Machine-learning estimates, not calculations

| Compound | Method | Remark | Result |
|---|---|---|---|
| TiRe(100) [Pm-3m] with a NiB(010) [Cmcm] overlayer | surrogate r2SCAN+rVV10 | - | work per unit area to separate the interface into two free surfaces 4.38 J m⁻² |
| Cmcm CaAg(001) on R-3m Cs2O(10-14) | surrogate r2SCAN+rVV10 | this method failed a lab check: work of separation | work per unit area to separate the interface into two free surfaces 0.94 J m⁻² |
| P42/nmc Nb4O5(100) on P4/mmm CuAu(110) | surrogate r2SCAN+rVV10 | - | work per unit area to separate the interface into two free surfaces 2.68 J m⁻² |
| Fm-3m Co2FeAl(110) on I4/mcm Cr5B3(001) | surrogate r2SCAN+rVV10 | - | work per unit area to separate the interface into two free surfaces 5.26 J m⁻² |
| InPS4(100) [I-4] with a SrPd5(10-10) [P6/mmm] overlayer | surrogate r2SCAN+rVV10 | this method failed a lab check: work of separation | work per unit area to separate the interface into two free surfaces 1.89 J m⁻² |
| Pt(001) on TaB(101) (CrB structure) | surrogate r2SCAN+rVV10 | this method has passed no lab check, and failed one on pairs that react | reversible work per unit area to separate the interface into two free surfaces 4.85 J m⁻² |
| Ag2F(01-11) [P-3m1] with a WC(10-11) [P-6m2] overlayer | surrogate r2SCAN+rVV10 | - | work per unit area to separate the interface into two free surfaces 2.65 J m⁻² |
| NbO(100) [Pm-3m] with a Zr9S2(001) [I4_1/amd] overlayer | surrogate r2SCAN+rVV10 | - | work per unit area to separate the interface into two free surfaces 3.65 J m⁻² |
| CaHI(001) [P4/nmm] with a SrO2(001) [I4/mmm] overlayer | surrogate r2SCAN+rVV10 | - | work per unit area to separate the interface into two free surfaces 0.22 J m⁻² |
| P42/mnm MgSb2O6(001) on Cmcm InI(010) | surrogate r2SCAN+rVV10 | - | work per unit area to separate the interface into two free surfaces 1.56 J m⁻² |
| Li3P(0001) [P6_3/mmc] with a Li2O(111) [Fm-3m] overlayer | surrogate r2SCAN+rVV10 | - | work per unit area to separate the interface into two free surfaces 0.62 J m⁻² |
| TiTe2(0001) [P-3m1] with a RhSi(111) [P2_13] overlayer | surrogate r2SCAN+rVV10 | - | work per unit area to separate the interface into two free surfaces 1.66 J m⁻² |
| Cs2HgO2(110) [I4/mmm] with a GaS(0001) [P6_3/mmc] overlayer | surrogate r2SCAN+rVV10 | - | work per unit area to separate the interface into two free surfaces 0.25 J m⁻² |
| Pm-3m TbMg(111) on P-3m1 Ta2C(0001) | surrogate r2SCAN+rVV10 | - | work per unit area to separate the interface into two free surfaces 2.85 J m⁻² |
| Cu15Si4(110) [I-43d] with a Th(110) [Fm-3m] overlayer | surrogate r2SCAN+rVV10 | - | work per unit area to separate the interface into two free surfaces 3.39 J m⁻² |
| Bi2O2Te(101) [I4/mmm] with a Mo(111) [Im-3m] overlayer | surrogate r2SCAN+rVV10 | this method failed a lab check: work of separation | work per unit area to separate the interface into two free surfaces 2.59 J m⁻² |